Estimated by a model fitted to DFT

crystal & method & remark & work of separation [J m-2] \\
\hline
rhombohedral Al$_{4}$C$_{3}$(0001) with a B20 PdGa(110) overlayer & ML-r2SCAN+rVV10 & this method failed a lab check: work of separation & 1.38 \\
rhombohedral MgAl$_{2}$Se$_{4}$(0001) with a rhombohedral RbYS$_{2}$(11$\bar{2}$0) overlayer & ML-r2SCAN+rVV10 & - & 0.25 \\
rock-salt NdTe(100) with a pyrite-type PdSb$_{2}$(100) overlayer & ML-r2SCAN+rVV10 & - & 1.26 \\
Pu2C3-type Y$_{2}$C$_{3}$(110) with a cubic LaPb$_{3}$(100) overlayer & ML-r2SCAN+rVV10 & - & 1.82 \\
P63/mmc Tc(0001) on P-3m1 CaO2H2(0001) & ML-r2SCAN+rVV10 & this method failed a lab check: work of separation & 0.47 \\
pyrochlore Bi$_{2}$Ir$_{2}$O$_{7}$(100) with an orthorhombic Ni$_{2}$Ge(100) overlayer & ML-r2SCAN+rVV10 & - & 2.07 \\
P63/mmc Co(0001) on Fm-3m CsF(110) & ML-r2SCAN+rVV10 & this method failed a lab check: work of separation & 0.38 \\
P63/mcm Sc5Si3(0001) on P63/mmc La(0001) & ML-r2SCAN+rVV10 & - & 2.51 \\
trigonal CaZn$_{2}$P$_{2}$(0001) with a cubic V$_{3}$Sb(111) overlayer & ML-r2SCAN+rVV10 & this method failed a lab check: work of separation & 2.96 \\
rhombohedral KLaS$_{2}$(10$\bar{1}$1) with a B2 TiRe(100) overlayer & ML-r2SCAN+rVV10 & this method failed a lab check: work of separation & 1.55 \\
V(110)/C(110) (diamond structure) stack & ML-r2SCAN+rVV10 & this method failed its lab check & 7.2 \\
hexagonal YCu$_{5}$(10$\bar{1}$0) with a cubic TaIr$_{3}$(111) overlayer & ML-r2SCAN+rVV10 & - & 3.93 \\
orthorhombic Ir$_{3}$Si$_{4}$(100) with a tetragonal Zr$_{5}$Te$_{4}$(110) overlayer & ML-r2SCAN+rVV10 & - & 1.56 \\
Fm-3m SrO(100) on Im-3 IrAs3(100) & ML-r2SCAN+rVV10 & - & 0.73 \\
Pm-3m BaNbO3(100) on P4/mmm TiAl(101) & ML-r2SCAN+rVV10 & - & 2.24 \\
orthorhombic Pt$_{2}$Ge$_{3}$(100) with a cubic ThN(100) overlayer & ML-r2SCAN+rVV10 & - & 2.68 \\